Estimates, from a fitted model

# ML-estimated band gap [eV]; ML-estimated volume per atom [Å³]; ML-estimated Debye temperature θ_D [K]; ML-estimated Young's modulus [GPa]; ML-estimated highest optical phonon frequency [cm^-1]
Ce3CuGeS7 | 2.18 22.1 291 90 403
NiCl0.4F1.6 [P42/mnm] | 5.23 12.74 401 90 518
orthorhombic K2SrP2S6 [Pna21, #33] | 3.84 25.8 223 28 579
Ba2HgTe3 | 1.47 37.2 151 41 147
K3.96Ag0.04Hf3Se14 | 1.91 28.0 176 33 267
Al2SnSbCS7 | 2.35 25.3 215 27 930
Ca2Ba(BO3)2 | 6.26 12.93 402 90 1270
Bi2Na2O10Ti3 | 3.31 12.36 406 130 838
Sr9LaLiW7O28 | 1.98 13.68 372 130 876
Lu0.65Yb0.35VO4 | 3.61 12.94 415 150 940
Lu2Ru2S7 | 0.83 17.98 311 130 402
TlZn2SCl5 | 3.76 26.3 172 25 441
Cd12Ge16.97Si0.03B8O58 | 4.34 11.28 438 140 1148
Sm1.87Bi0.13Ir2O7 | 0.22 12.44 385 190 669
K8Ce2Cl18O53 | 3.89 15.96 219 20 1097
Al4Ga16InAs14Sb7 | 1.14 24.7 309 90 353
CaI2Cl8 | 2.67 30.6 140 14 368
CuZrS2 | 1.35 18.48 303 90 368
DyFeS3 | 0.80 19.12 303 100 363
Ta0.2S0.8 | 1.13 21.8 197 37 525
Nd12HoGe3H3O27 | 4.84 14.09 382 140 1128
Cd0.91Be0.09Te | 1.71 32.2 165 40 340
monoclinic SrTb2Si3O10 [P21/m, #11] | 6.74 13.12 463 140 1047
Ba0.6Ca2.4O4 | 4.36 15.00 446 130 640